Estimates, from a fitted model

# ML-estimated refractive index; ML-estimated Debye temperature Θ_D [kelvin]; ML-estimated forbidden gap [electron volts]; ML-estimated room-temperature thermal conductivity [W/(cm K)]; ML-estimated bulk modulus [GPa]
Al₂Ni₃H₁₂O₁₂ 1.69 616 3.97 0.032 73
As₈Cr₂Ge₃Zn₃ 3.83 278 0.64 0.039 64
K₂BaH₁₂S₂O₁₄ [P2₁/c, #14] 1.48 305 6.79 0.009 25
LiNb₃BHO₉ 2.09 498 3.72 0.024 120
Ba₃Co₂N₃Cl₁₂F₁₅ 1.58 180 3.19 0.0074 16
La₄Zn₆Si₃H₆S₂₁ 2.29 286 3.43 0.011 44
Mg3Te4Ag2 2.47 171 2.27 0.009 38
Sr₂BaSi₂O₇ 1.71 419 6.47 0.017 90
Fe0.672Pb0.028Mg0.2Mn0.1O2H2 1.75 475 2.87 0.027 60
NaVH₂SO₇ 1.70 385 3.11 0.019 35
SeH₄(ClO)₂ 1.69 205 3.35 0.014 11
ClF₅ 1.48 184 5.02 0.011 8
Al₀.₃Ga₁.₇Se₃ 2.62 242 2.43 0.013 44
Zn₀.₈₄₆₄Mn₀.₀₇₃₆O 2.01 429 3.03 0.078 150
RbLu₀.₉₉₅Ho₀.₀₀₅F₄ 1.44 268 10.12 0.021 48
Hf0.94Sc0.06O1.925 [Fm-3m] 2.17 474 5.76 0.047 210
Rb₂Ba₁.₉₂Ca₀.₀₈S₃O₁₂ 1.58 286 7.45 0.012 37
Zn7Si3O12F2 1.70 440 5.43 0.037 120
LiHMoO₄ [Pbca, #61] 1.71 332 4.30 0.021 30
CuSeO₄ 1.87 341 2.68 0.031 54
AlGe₂HO₆ 1.70 509 5.69 0.054 72
Cd₀.₉₉Mg₀.₀₁O 2.44 342 2.49 0.071 150
VAg₃S₄ 2.58 178 1.28 0.008 31
MgHfO₃ 1.98 529 6.42 0.072 170
Rb₂PtBr₆ [Fm-3m, #225] 2.06 124 1.81 0.0065 14
ErNbO4 [P2/c] 2.14 436 4.82 0.030 170
KGdSe₂O₈ 1.69 291 4.74 0.023 47